Estimates, from a fitted model

For each compound: ML-estimated bandgap [electronvolts]; ML-estimated melting temperature [kelvins]; ML-estimated Debye temperature θ_D [K]; ML-estimated Knoop hardness [HV]; ML-estimated heat of formation [eV/atom]
Cs₂FeGe₃Se₈ (No. 4), 1.84, 938, 161, 180, -0.69
RbEr₂GeS₇, 2.76, 1312, 244, 310, -1.51
Na3MoO4F0.2H0.8, 4.08, 1006, 367, 290, -1.98
ScSnTe₃, 0.52, 1177, 173, 160, -0.78
NaGaSi₁.₆Ge₀.₄O₆ (No. 15), 6.19, 1520, 626, 1200, -2.68
NaIr₃(SbO₃)₄, 1.70, 1272, 304, 747, -1.30
SnP₁.₂Ta₀.₈Se₃S₃, 1.49, 968, 195, 150, -0.49
Ba0.3Cd0.7Te, 1.82, 1234, 157, 110, -0.94
Sm2WO6, 3.78, 2255, 391, 696, -3.24
LiCd0.8Ni0.2BO3, 3.57, 1372, 440, 501, -2.17
Fe₂O₀.₀₅S₂.₉₅, 0.67, 1135, 345, 310, -0.55
SrMg4Se4S, 3.54, 1705, 323, 230, -1.72
TbBSnS₄, 2.12, 1220, 265, 260, -1.14
NiPS0.96Te2.04, 0.86, 936, 177, 250, -0.23
MgGa₂C₂, 2.01, 1494, 538, 800, 0.02
K₀.₀₅Rb₀.₉₅Te, 1.43, 918, 136, 74, -0.99